ML estimates for real and hypothetical materials

Compound & Symmetry & Case & Method & Remark & Result \\
\hline
amorphous In70Zn19Si7Pb4 oxide & - & - & ML-r²SCAN+rVV10 & a learned potential made the glass & volumetric mass density 6.5 g cm⁻³ \\
InAs₀.₁₈₇₅P₀.₃₁₂₅Sb₀.₅/InₓGa₁₋ₓSb (x = 0.4375), strained to In₀.₂₅Al₀.₇₅Sb (001) & - & - & ML-HSE06 + SOC & this method failed a lab check & ΔEv (first layer relative to the second layer) -0.3 eV \\
NaO₆TaW & Pnma, No. 62 & - & ML-HSE06 & - & estimated E_gap 4.1 eV \\
AsF₃Ge₂ & C2/m, No. 12 & - & ML-r²SCAN & - & bulk modulus K 16 GPa \\
a-(La₂O₃)₀.₅₂(Nb₂O₅)₀.₄₈ & - & - & ML-r²SCAN with HSE06's shift & a learned potential made the glass; this method failed a lab check & estimated optical gap E_opt from Tauc extrapolation 4.7 eV \\
orthorhombic Zr₃AlN(010)/InSe(0001) (P6̄m2) junction & - & - & ML-r²SCAN+rVV10 & this method failed a lab check & work of separation (WoS) 2.4 J m⁻² \\
Al₃Cs₃OSTe₄ (102̄) surface & P2₁/c, No. 14 & - & ML-r²SCAN & - & surface energy γ 0.1 J m⁻² \\
Ga₃Y₅ & I4/mcm, No. 140 & - & ML-r²SCAN & - & room-temperature resistivity 149 uOhm cm \\
a-(Nb₂O₅)₀.₇₂₄(HfO₂)₀.₂₇₆ & - & - & ML-r²SCAN+rVV10 & a learned potential made the glass & volumetric mass density 4.8 g cm⁻³ \\
two-layer Zn₂Sc₂S₅ & - & - & ML-r²SCAN+rVV10 & this method failed a lab check & reversible work of separation per unit interface area 0.37 J m⁻² \\
CuPt3O6 & C2/m & - & ML-r²SCAN+U & - & bulk modulus K 138 GPa \\
CeO₈Sn₃ & Immm, No. 71 & point defect Bi_{Sn}, defect formation energy minimized over growth conditions & ML-r²SCAN with HSE06 band edges & further charges may be stable & formation energy for EF in the middle of the band gap 1.3 eV \\
NbPtSi in contact with AlN(0001̄) & - & - & ML-r²SCAN with HSE06 band edges & this method failed a lab check & n-type Schottky barrier 2.4 eV \\
Cu₇Mg₃O₇Y₂ (102) surface & I4/mmm, No. 139 & - & ML-PBEsol & - & E_vac − EF 3.7 eV \\
Ag₅Co₂Fe₃O₁₀ (110) surface & Pna2₁, No. 33 & from the bulk band edges & ML-r²SCAN & - & ionization energy 5.3 eV \\
SrCa3Mg4C12 & P-42m & - & ML-r²SCAN+rVV10, quasi-harmonic to first order & - & r²SCAN orientation-averaged coefficient of linear thermal expansion at 300 K 10 10⁻⁶/K \\